Sr3MoO6 (R-3), (01-12) surface by ML-r2SCAN+U -> IP 4.3 eV
P1 Rb1 Se3 (R3, rhombohedral), (10-14) slab by ML-r2SCAN+rVV10 -> IP 5.2 eV
Gd1 K1 Nd1 O4 Rb1 (P2/m, monoclinic), (001) slab by ML-r2SCAN+rVV10 (remark: 4f levels left out) -> IP 1.7 eV
Th2Zr2Cu2Ge2O13 (R-3), (11-20) surface by ML-r2SCAN -> IP 4.9 eV
Al1 S3 Si1 (R-3, rhombohedral), (0001) slab by ML-r2SCAN+rVV10 -> IP 6.5 eV
Ga2 Mg2 N5 P1 (Cc, monoclinic), (001) slab by ML-r2SCAN+rVV10 -> IP 4.8 eV
Ge1 O8 Sr6 (Cmcm, orthorhombic), (120) slab by ML-r2SCAN -> IP 3.4 eV
RbO3 (P21/c), (11-1) surface by ML-r2SCAN -> IP 4.8 eV
Ca1 O5 Se2 (C2/c, monoclinic), (110) slab by ML-r2SCAN -> IP 6.6 eV
F6 Na3 Tl1 (R3, rhombohedral), (2-1-13) slab by ML-r2SCAN -> IP 7.8 eV
Be2 Ge3 O8 (Pc, monoclinic), (010) slab by ML-r2SCAN -> IP 7.8 eV
Ca1 Cl2 (Cmce, orthorhombic), (110) slab by ML-r2SCAN+rVV10 -> IP 7.7 eV
Ca4 Ge1 Te5 (R-3m, rhombohedral), (01-12) slab by ML-r2SCAN -> IP 4.8 eV
Au1 Rb1 S1 (Cmce, orthorhombic), (001) slab by ML-r2SCAN -> IP 4.0 eV
Cr1 Cs1 S3 Zn1 (Cmcm, orthorhombic), (010) slab by ML-r2SCAN -> IP 2.2 eV
brownmillerite Ba2In2O5, (010) slab by ML-r2SCAN -> IP 5.5 eV
B10H16C9N2 (P2/c), (011) surface by ML-r2SCAN -> IP 5.5 eV
As2 Ca2 Sn1 (Cm, monoclinic), (010) slab by ML-r2SCAN+rVV10 -> IP 3.9 eV
GaNb4Te8 (R3m), (11-20) surface by ML-r2SCAN -> IP 4.9 eV
Ca1 Cd1 S2 (I4_1/amd, tetragonal), (100) slab by ML-r2SCAN -> IP 5.2 eV
O4 Sr1 Te1 (P2_1/c, monoclinic), (100) slab by ML-r2SCAN+rVV10 -> IP 5.8 eV
N3 O9 Y1 (R3, rhombohedral), (01-12) slab by ML-r2SCAN -> IP 8.2 eV
Na2 O6 Os1 Sr1 (P2_1/c, monoclinic), (100) slab by ML-r2SCAN -> IP 5.3 eV
Ag2 Se4 Si1 Zn1 (P2_1/m, monoclinic), (10-1) slab by ML-r2SCAN+rVV10 -> IP 5.5 eV